Machine-learning estimates, not calculations

According to ML-estimated HSE06, the Lu_Zn-F_i pair in zinc-blende ZnS [F-43m] has a complex binding energy, Lu_Zn(+1) + F_i(-1) → Lu_Zn–F_i(0) of 0.95 eV.
According to ML-estimated HSE06, diffusing Au interstitials carrying total charge -1 in GaN [P63mc] (wurtzite) has a hopping barrier for long-range diffusion of 0.84 eV.